{"compound": "potassium copper chloride (K2CuCl4)", "space_group": "P4/mmm", "method": "ML-r²SCAN+rVV10 shifted to the HSE06 gap", "Δn(589 nm)": 0.217}
{"compound": "Li2Ag4Zn3Al intermetallic", "space_group": "P-4m2", "method": "ML-r2SCAN", "lowest plasmon excitation energy [eV]": 9.0}
{"compound": "Y2Sc3Sb4Te6Au5", "space_group": "R-3m", "method": "ML-r2SCAN", "vibrational Helmholtz free energy at 50 K [meV per atom]": 18.3}
{"compound": "Fe2CdGeO6", "space_group": "P2_1/c", "method": "ML-r²SCAN+U", "elastic modulus c12 [GPa]": 136}
{"compound": "La2Ga17 intermetallic", "space_group": "R-3m", "method": "ML-r2SCAN", "lightness in the CIE L*a*b* color space": 91.2}
{"compound": "Co3Si4O14", "space_group": "R3", "method": "ML-r²SCAN+U+rVV10", "E(lowest non-FM order) − E(FM) [meV per magnetic atom]": -1}
{"compound": "La2AgN", "space_group": "Cmcm", "method": "ML-r2SCAN", "volume-normalised absorption cross-section of a small spherical particle in water over 700–1350 nm [μm²/μm³]": 9.3}
{"compound": "MgBe2N2 (0001) grown on zinc orthostannate (010) [spinel (110)]", "method": "ML-r²SCAN+rVV10", "shortest interatomic distance across the interface [Å]": 1.64}